Rough figures, taken from calculations and perturbed at random.

System: the vacancy-magnesium pair (V(O)–Mg(Ga)) in monoclinic gallium sesquioxide; functional: approximate HSE06; Eb for Fermi energy at mid-gap (isolated defects minus complex): 0.61 eV.
With approximate PBE0, the Eb for (C(O)–H(i))^7+ from C(O)^6+ + H(i)^+ (isolated defects minus complex) for C on O's site next to interstitial H in HfO2 (Pca21) (remark: the host may rearrange around C_O–H_i(+7); C_O–H_i(+7) may not be converged; the host may rearrange around C_O(+6); C_O(+6) may not be converged) is about -1.5 eV.
If approximate r2SCAN+rVV10 with HSE06 band edges is used for tetragonal LuPO4 (100) with a trigonal Te (10-10) overlayer, the resulting conduction band offset of Te with respect to LuPO4 is -4.57 eV.
Method: approximate HSE06; property: Eb for Fermi energy at mid-gap (isolated defects minus complex); structure: vanadium substituting for silicon complexed with arsenic substituting for silicon in 4H-carborundum; value: about -0.17 eV.
Evaluating the segregation energy at the most favourable site for Ag-doped Rh at 800 K with approximate r2SCAN gives about -0.9 eV.
The predicted Eb for Fermi level at the host's own trapped hole's level (isolated defects minus complex) for the oxygen-chlorine pair (O(i)–Cl(O)) in baddeleyite (zirconium(IV) oxide) (remark: Cl_O–O_i(+5) has rearranged away from the named sites; the host may rearrange around Cl_O–O_i(+5); Cl_O–O_i(+5) may not be converged; the host may rearrange around Cl_O(+3)), using approximate HSE06, is -0.17 eV.
Approximate r2SCAN | O as an interstitial at the interface of GaAs on Ge(110) (1.46×10¹⁴ per cm²) | energy to transfer the dopant from the GaAs interior to the interface | about -0.7 eV
Q: What is the approximate r2SCAN with HSE06 band edges n-type Schottky barrier height for Ag on CdSe(000-1) (remark: this method failed a lab check: a barrier's change between two contacts on one III–V crystal; this method failed a lab check: a barrier's change between two nitrides or other such compounds on Si or Ge)? A: about -0.36 eV.
Going by approximate r2SCAN, the W_sep (unrelaxed) for largely disordered BeW on amorphous HfSiO4 with 2 O/nm² between them (remark: a learned potential made the glass) should be 2.3 J/m2.
The approximate HSE06 number for the Eb for neutral pair from neutral constituents (isolated defects minus complex) of Se on Si's site next to interstitial H in diamond cubic Si (Fd-3m) is 1.70 eV.
